Estimates, from a fitted model

# ML-estimated Poisson's ratio; ML-estimated volume per atom [Å³]
Hf2N2O3V3 = 0.28, 11.0
Al0.8Co6.32W0.836Ti0.044 = 0.29, 11.6
Si4NbSn4N = 0.27, 20
CoCeTi = 0.35, 19.0
SrZn(CO3)2 = 0.32, 11.4
Na3ClO5 = 0.28, 13.2
GaNNbTi = 0.24, 13.2
Dy2BaAl2O7 [I4/mmm] = 0.25, 11.9
K8PtO6 = 0.29, 19.4
MgCr2C = 0.21, 11.6
Co2GaB2 = 0.27, 9.2
H2AlC0.7N0.3 = 0.24, 10.7
LuO2Rh2N = 0.33, 11.8
Tb3Al2Fe3O12 = 0.28, 11.4
O5Ge = 0.24, 14.9
CeO4 = 0.31, 13.9
CuAu0.98Pd0.02 = 0.39, 14.4
Ca2Sc2Si4O13 = 0.28, 11.7
In2CO = 0.31, 15.3
HgPbI4 = 0.31, 40
Ti3V2Si3Se2 = 0.23, 15.2
W0.8Nb0.2 = 0.30, 16.2
La0.6Nd0.4 = 0.28, 36
CrSePd = 0.37, 16.9